Learned estimates of DFT results (not first-principles results)

tetragonal Mg₂TiPt₄Sn (P4/mmm)
functional: ML-HSE06 hybrid DFT
predicted Eg: 0.00 eV

chromium diphosphide deposited on diamond(001)
functional: ML-r²SCAN with HSE06 band edges
remark: this method failed a lab check
n-type barrier height: 4.04 eV

scandium trialuminide (111)/B-type pentoxide-structured niobium pentoxide (110)
functional: ML-r²SCAN+rVV10
remark: this method failed a lab check
work of separation: 1.39 J/m^2

interface of β-(InₓGa₁₋ₓ)₂O₃ (x = 0.125) with β-(AlₓGa₁₋ₓ)₂O₃ (x = 0.625), pseudomorphic on β-Ga₂O₃(001)
functional: an ML model of a dielectric-dependent hybrid + spin-orbit coupling
remark: this method failed a lab check
valence band discontinuity ΔEv (positive if higher in β-In₀.₂₅Ga₁.₇₅O₃): 0.19 eV

orthorhombic AgYO₂ (Pbcm), (210) slab
functional: ML-r2SCAN meta-GGA
surface formation energy: 0.91 J/m^2

cubic tin (Fd3̄m), Mn as a dilute alloying solute
functional: ML-r2SCAN meta-GGA
E_sol relative to the pure solute element: 1.18 eV

non-crystalline NbYOx (Nb:Y = 54:46)
functional: ML-r²SCAN+rVV10
remark: a learned potential made the glass
E-modulus: 96 GPa

non-crystalline HfMgAlOx (Hf:Mg:Al = 75:13:12)
functional: ML-r²SCAN with HSE06's shift
remark: a learned potential made the glass; this method failed a lab check
predicted E_Tauc: 5.58 eV